monolayer SnSe2 on Cu(110)
functional: ML-r2SCAN+rVV10
unrelaxed work of separation: 3.69 J/m²

Ba₂HgSe₃ (Imm2), V_Se defect, in the growth that favours it most
functional: ML-r2SCAN+rVV10 with HSE06 band edges
remark: further charges may be stable
formation energy with Fermi level in mid gap: 0.97 eV

MoNi4 on CdZnTe2(001)
functional: ML-r2SCAN with HSE06 band edges
remark: this method failed a lab check
electron barrier: 0.87 eV

BaSi contact to F-terminated diamond(110)
functional: ML-r²SCAN
interface energy: -5.01 J/m²

MoAt₃ (P6₃/mcm), at 300 K
functional: ML-r²SCAN
isotopically pure lattice thermal conductivity: 1.70 W/(m K)

Al(111)/LaGaO₃(100) stack
functional: ML-r2SCAN+rVV10
remark: this method failed a lab check
work of separation: 1.49 J/m²

ZrGa on β-Ga2O3(010)
functional: ML-r2SCAN with HSE06 band edges
remark: this method failed a lab check
electron barrier: 0.16 eV

amorphous Al85Ba15 oxynitride with 43% N
functional: ML-r2SCAN+rVV10
remark: a learned potential made the glass
density: 3.62 g/cm³

AuWIrMo₇Se₂₁ (P1̄)
functional: ML-r2SCAN+rVV10
predicted band gap: 0.27 eV

Co₆₆Si₃₄ glass
functional: ML-r²SCAN
remark: a learned potential made the glass
density: 7.31 g/cm³

Ag₁₀Si₄O₁₃ (P1̄), N_O defect
functional: ML-HSE
remark: further charges may be stable
transition level above valence band (0/-1): 1.19 eV

film of ZrNi₃(101̄0) on PbS(100)
functional: ML-r2SCAN+rVV10 with HSE06 band edges
remark: this method failed a lab check
electron barrier: 0.00 eV

Li4YMnReGe4 (Cmcm)
functional: ML-GGA-PBEsol
resistivity at 300 K: 94 μΩ cm

HfN(100) grown on tetragonal ZrO₂(001)
functional: ML-r2SCAN+rVV10
remark: this method failed a lab check
work of separation: 2.09 J/m²

In–a-Al₂O₃ interface, with 2 O/nm² at the interface
functional: ML-r²SCAN
remark: a learned potential made the glass; this method failed a lab check
effective work function: 4.49 eV

(011)-oriented BiSr₂N₂ surface (C2/m)
functional: ML-r²SCAN
work function: 2.94 eV